Values estimated by a neural network (not first-principles results).

Mg3Al3Sb5 in P-3m1, no. 164, (01-11)-oriented surface, from the bulk band edges by ML-HSE06 => ionization potential 4.48 eV
Ba10Sr2SnSb7N in P-1, no. 2 by ML-r2SCAN+rVV10 => hole mass 1.44 m_e
single-layer GaS on a Ti(0001) electrode by ML-r2SCAN+rVV10 => unrelaxed work of separation 5.99 J/m²
InAlP2(001) with a ZrNi2Ga overlayer by ML-r2SCAN with HSE06 band edges (remark: this method failed a lab check) => electron barrier 0.94 eV
Mg6V3Ir12Os in P3, no. 143 by ML-r2SCAN => estimated band gap 0.00 eV
film of Ir(111) on ZnO(10−10) by ML-r2SCAN+rVV10 (remark: this method failed a lab check) => work of separation 1.73 J/m²
HfZr3Si2 in Fmm2, no. 42 by ML-r2SCAN => plasma frequency 3.44 eV
a-Zr–Te (36 at.% Zr and 64 at.% Te) by ML-r2SCAN+rVV10 (remark: a learned potential made the glass) => Young's modulus 37.8 GPa